Surrogate-model predictions for known or invented materials (not first-principles results).

Calculations on amorphous SiO2/HfO2 with a mixed-oxide dipole layer (50% Sr, 50% U) with ML-r2SCAN (remark: a learned potential made the glass; this method failed a lab check; the HfO2 is largely crystalline) yield a threshold shift of -0.481 V.
With ML-r²SCAN+rVV10 with HSE06 band edges, we obtain for Ni(111) on SrMoO4(112) (scheelite structure) an electron barrier of 1.06 eV.
With ML-r²SCAN+rVV10, we obtain for calcium molybdate (001) (I41/a) deposited on hafnium silicate (101) (I41/amd) (remark: this method failed a lab check) a work of separation of 1.19 J/m².
With ML-r²SCAN+U, we obtain for a (111) slab of AlV2O4 in Fd-3m, no. 227 an ionization energy of 3.62 eV.
With ML-r²SCAN with HSE06's shift, we obtain for glassy Si27.1Al10.6O46.7N15.6 (remark: a learned potential made the glass; this method failed a lab check) a predicted Tauc gap of 5.71 eV.
Calculations on the (010) surface of GaB31N32 in Imm2 with ML-r²SCAN+rVV10 yield a surface energy of 0.19 J/m2.
Calculations on a neutral N vacancy in Li5NBr2 in Immm (N-rich) with ML-r2SCAN yield a defect formation energy of 3.25 eV.
Calculations on Si on P's site in In3AsP2 in Cmc21 with an ML model of the study of a defect (r²SCAN+rVV10, against HSE06's band edges, with one trapped carrier's self-interaction removed) (remark: further charges may be stable) yield a defect's formation energy in mid-gap, under the growth that favours it of 0.92 eV.
With ML-r2SCAN, we obtain for Ti2MoCo in P4/mmm, no. 123 a predicted band gap of 0.00 eV.
With ML-r²SCAN with HSE06 band edges, we obtain for NbCo2Ga on gallium nitride (000-1) (remark: this method failed a lab check) an electron barrier of 0.83 eV.
Calculations on amorphous SiO2/HfO2 with a dipole layer of Pm oxide (10.9×10¹⁴ cations/cm²) with ML-r2SCAN (remark: a learned potential made the glass; this method failed a lab check; the HfO2 is largely crystalline) yield a threshold shift of -0.546 V.
With ML-r²SCAN+rVV10, we obtain for AuSbSe2 in R-3m, no. 166 a predicted band gap of 0.09 eV.
Calculations on a dilute Al dopant in elemental bismuth (Bi) in R-3m, no. 166 with ML-r²SCAN+rVV10 yield a heat of solution from its element of 0.83 eV.
With ML-HSE06, we obtain for CdInAlO4 in R3 an electronic permittivity of 3.28.
Calculations on Ti2ZnW2C5 in Cmmm, no. 65 with ML-r2SCAN yield an energy of formation of -0.26 eV/atom.
Calculations on Na2PtPb3O6 in P-1, no. 2 with ML-r²SCAN+U and HSE06 yield an electronic permittivity of 5.11.
Calculations on Sr3Zr4SnBi8Te6S18 in C2/m, no. 12 with ML-r2SCAN yield an energy of formation of -1.08 eV/atom.
With ML-r²SCAN+rVV10 with HSE06 band edges, we obtain for the graphite/single-layer titanium trisulfide junction (remark: this method failed a lab check) an electron barrier of 0.30 eV.
With ML-r²SCAN+rVV10 with HSE06 band edges, we obtain for lead sulfide (100) (Fm-3m) contacted by indium (110) (I4/mmm) (remark: this method failed a lab check) an electron barrier of -0.21 eV.
Calculations on the (110) surface of AsWO3 in C2/c with an ML model of the study of adsorption in HSE06+D4 (starting from r²SCAN's structures) yield an adsorption energy of CO by HSE06+D4 of -1.09 eV.
Calculations on LiZnF5·H2I in C2 with ML-r²SCAN+U yield a predicted band gap of 2.46 eV.
With ML-r²SCAN+rVV10, we obtain for a dilute Ni solute in C in P63/mmc a heat of solution from its element of 5.54 eV.
Calculations on KBiGeTe3 in P3m1, no. 156 with ML-r2SCAN yield a predicted band gap of 1.25 eV.
Calculations on YNiRh in P-6m2 with ML-r2SCAN yield a plasma frequency of 3.00 eV.
Calculations on the junction between PbHfxTi1−xO3 (x = 0.25) and LaGaxSc1−xO3 (x = 0.25), (001) orientation, at the in-plane lattice constant of Na0.5Ag0.5TaO3 with an ML model of a dielectric-dependent hybrid with spin–orbit coupling (remark: this method failed a lab check) yield an electron barrier from the first layer into the second of 3.00 eV.
Calculations on Dy4HgSe2 in Cmcm, no. 63 with ML-r²SCAN+rVV10 (remark: 4f levels left out) yield a predicted band gap of 0.00 eV.
Calculations on Sc11Os4 in Fm-3m, no. 225 with ML-r2SCAN yield a predicted band gap of 0.00 eV.
With ML-r2SCAN, we obtain for CaRhF5 in Immm a hole mass of 3.5 m_e.
With ML-HSE06, we obtain for a (010) slab of Ti2O2F3 in Cc, no. 9 (from the bulk band edges) an ionization energy of 5.87 eV.
With ML-r²SCAN+rVV10, we obtain for Fm-3m KF(100) on P42/nmc Zn3P2(001) (remark: this method failed a lab check) a work of separation of 0.46 J/m².
Calculations on a Zn antisite on the As site (Zn_As) in ZnAl2As2Te in Pca21, no. 29 with ML-HSE06 (remark: further charges may be stable) yield a transition level above valence band (0/-1) of 1.15 eV.
With ML-r2SCAN, we obtain for a (001) slab of Ca2CrO4 in P21/c, no. 14 a surface energy of 0.92 J/m2.